Estimates, from a fitted model

Columns: ML-estimated bandgap [electron-volts]; ML-estimated formation enthalpy [eV/atom]; ML-estimated average atomic volume [Å³]; ML-estimated bulk modulus B [GPa]; ML-estimated static dielectric constant
aluminum palladium sulfide Al2PdS4: 1.8 -1.12 20.4 40.3 8.6
Nb1.8Ti0.2Tl3CuSe12: 0.8 -0.49 26.1 27.9 20.5
Cu2ZnGeO4: 1.8 -1.33 12.10 100 9.8
Cs3Sb0.9Au1.1Br9: 1.7 -1.21 36.0 12.0 8.4
YScS2Se: 2.1 -2.21 23.3 62 17.4
Al3.89C2.8N0.2: 2.3 -0.37 11.33 174 15.9
CoTb2(SO)2: 1.8 -2.56 16.26 101 17.7
Cr2SiTe2Br6: 1.3 -0.81 29.1 18.3 7.3
yttrium neodymium indium sulfide Y0.7Nd0.3In3S6: 1.4 -1.14 22.2 71 21.6
CsGaBV2HO9: 2.9 -2.31 13.51 49.2 9.0
Y4GaSb0.9As0.1S9: 2.1 -1.75 21.8 66 17.2
nickel gallium telluride NiGa2Te4: 0.56 -0.40 27.2 33.9 15.8
Sb3O4 (#135): 3.1 -1.45 17.19 28.5 11.2
KSnAsO5: 3.9 -1.88 14.90 66 9.4
KHgSbSe3: 1.7 -0.56 29.6 20.3 18.3
Cs3Mo3AsO13: 3.3 -2.06 18.31 31.3 9.0
SiBi0.95Sb0.05Te3: 0.28 -0.20 32.4 30.9 32.8
Ca5Al3O9F: 6.4 -3.48 12.75 113 11.9
Dy0.3Tb0.7SeI: 2.3 -1.89 34.1 24.9 10.6
Ba3Al2P4 (C2/c): 1.8 -1.16 27.7 46.6 16.2
TbY0.3La0.7O3: 5.1 -3.83 15.26 147 22.4
sodium gallium indium telluride NaGa0.5In0.5Te2: 1.4 -0.70 30.1 21.9 16.6
La0.7Nd1.3SnS5: 1.5 -1.72 22.1 77 22.1
Gd4Si3O12: 6.6 -3.62 12.41 133 12.4
Rb2Fe3Sn3HgSe11: 1.2 -0.59 28.7 22.3 12.3
ScAl3B4O12: 6.8 -3.16 8.71 192 9.8
rubidium vanadium copper oxide Rb2VCuO4: 2.0 -1.99 17.44 43.9 8.1
barium strontium vanadium sulfide Ba0.75Sr0.25VS3: 0.8 -1.58 22.4 45.0 18.4
LaSe0.06S1.94: 2.3 -2.11 23.3 72 17.5
Ho2HfSe5: 0.8 -1.85 23.0 76 23.1
K3Ba6Cd3B4N11: 2.4 -0.79 18.60 56 15.4
Cs3Sb0.86Bi1.14Cl9: 2.8 -1.60 33.5 15.2 12.1